Values estimated by a neural network for possibly hypothetical materials (not simulated directly)

crystal; space group; method; electron effective mass along the c axis [m_e]
Cs3Rb6Mg3Tc2Cl23; P63; ML-r²SCAN+rVV10; 13
PbSbS2Cl; Cmcm; ML-r2SCAN; 0.5
sodium chromium fluoride (NaCrF4); Pmna; ML-r²SCAN+U; 1.9
zinc gallium tin arsenide (ZnGa2SnAs4); I-42m; ML-r²SCAN+rVV10; 0.06
Li2AgAsS4; R3m; ML-r²SCAN+rVV10; 0.7
lanthanum magnesium tantalum nitride (La2Mg8TaN9); P3m1; ML-r2SCAN; 1.4
TlScTeS; R3m; ML-r²SCAN+rVV10; 1.2
Cs2NbI2Cl4; I4/mmm; ML-r²SCAN+rVV10; 1.8
K2NbOF5; P1; ML-r²SCAN+rVV10; 12
strontium scandium bismuth oxide (Sr8Sc7BiO20); Pm; ML-r2SCAN; 1.3
GdSnO(BO3); Pnma; ML-r2SCAN; 1.4
barium aluminum hydride (BaAl2H8); Immm; ML-r2SCAN; 0.8